Surrogate-model predictions

{"compound": "film of TaB (001) on CuAl (11-2)", "method": "ML-estimated r2SCAN+rVV10", "work of interfacial separation [J m-2]": 4.1}
{"compound": "film of BaO2 (001) on ZnAs (010)", "method": "ML-estimated r2SCAN+rVV10", "work of interfacial separation [J m-2]": 0.48}
{"compound": "film of TiAl3 (112) on Y3Ge4 (001)", "method": "ML-estimated r2SCAN+rVV10", "work of interfacial separation [J m-2]": 2.1}
{"compound": "film of Sr2SnS4 (010) on LaInO3 (100)", "method": "ML-estimated r2SCAN+rVV10", "work of interfacial separation [J m-2]": 0.91}
{"compound": "film of Mo2N (001) on PtGe2 (110)", "method": "ML-estimated r2SCAN+rVV10", "work of interfacial separation [J m-2]": 2.61}
{"compound": "film of NbRh3 (100) on HfB12 (111)", "method": "ML-estimated r2SCAN+rVV10", "work of interfacial separation [J m-2]": 5.68}
{"compound": "Fm-3m NaCl(100) on P4/nmm Bi2OS2(001)", "method": "ML-estimated r2SCAN+rVV10", "work of interfacial separation [J m-2]": 0.51}
{"compound": "film of NaI (100) on Zr3GeO8 (001)", "method": "ML-estimated r2SCAN+rVV10", "work of interfacial separation [J m-2]": 0.3}
{"compound": "film of RbCl (100) on Er2O2Se (0001)", "method": "ML-estimated r2SCAN+rVV10", "work of interfacial separation [J m-2]": 0.27}
{"compound": "film of hexagonal Co (0001) on ZnSnF6 (11-20)", "method": "ML-estimated r2SCAN+rVV10", "remark": "this method failed a lab check: work of separation", "work of interfacial separation [J m-2]": 0.87}
{"compound": "Hf(0001) on C(001) (diamond structure)", "method": "ML-estimated r2SCAN+rVV10", "remark": "this method failed its lab check", "work of separation (WoS) [J m-2]": 4.61}
{"compound": "film of ZrSi2 (010) on MgSiN2 (010)", "method": "ML-estimated r2SCAN+rVV10", "remark": "this method failed a lab check: work of separation", "work of interfacial separation [J m-2]": 2.85}
{"compound": "film of NaCl (100) on KCl (100)", "method": "ML-estimated r2SCAN+rVV10", "work of interfacial separation [J m-2]": 0.2}
{"compound": "film of FePt (101) on LaZn5 (0001)", "method": "ML-estimated r2SCAN+rVV10", "work of interfacial separation [J m-2]": 3.58}
{"compound": "Na (110) on YOF (0001) (rhombohedral oxyfluoride type)", "method": "ML-estimated r2SCAN+rVV10", "remark": "this method failed a lab check: a work of adhesion's change between two substrates", "work of separation (WoS) [J m-2]": 0.46}
{"compound": "film of Li (110) on BaSiO3 (001)", "method": "ML-estimated r2SCAN+rVV10", "remark": "this method failed a lab check: work of separation", "work of interfacial separation [J m-2]": 0.67}